Machine-learning estimates, not calculations

Calculations on Pd(111) on TaSi2(11−21) (C40 structure) with ML-predicted r2SCAN+rVV10 (remark: this method has passed no lab check, and failed one on pairs that react) yield a work of separation of 4.62 J m⁻².

Calculations on RuAl(110) in contact with Ta-terminated Ta<sub>2</sub>B(001) with ML-predicted r2SCAN+rVV10 (remark: this method has passed no lab check, and failed one on pairs that react) yield a work of separation of 4.97 J m⁻².

Calculations on bcc Li(100) with a L12 HfIr<sub>3</sub>(110) overlayer with ML-predicted r2SCAN+rVV10 yield a work of separation of 3.33 J m⁻².

With ML-predicted r2SCAN+rVV10, we obtain for cubic InSb(100) with a B2 VTc(100) overlayer (remark: this method failed a lab check: work of separation) a work of separation of 3 J m⁻².

Calculations on hexagonal Sc<sub>5</sub>Ge<sub>3</sub>(10-10) with a fcc Ag(110) overlayer with ML-predicted r2SCAN+rVV10 yield a work of separation of 2.38 J m⁻².

With ML-predicted r2SCAN+rVV10, we obtain for tetragonal NbP(001) with a D0a TaNi<sub>3</sub>(001) overlayer a work of separation of 4.56 J m⁻².

With ML-predicted r2SCAN+rVV10, we obtain for AgMg(110) on TiAl-ended Ti3AlN(111) (antiperovskite structure) (remark: this method has passed no lab check, and failed one on pairs that react) a work of separation of 2.63 J m⁻².

With ML-predicted r2SCAN+rVV10, we obtain for rock-salt NdTe(100) with a tetragonal YSi<sub>2</sub>(001) overlayer a work of separation of 1.22 J m⁻².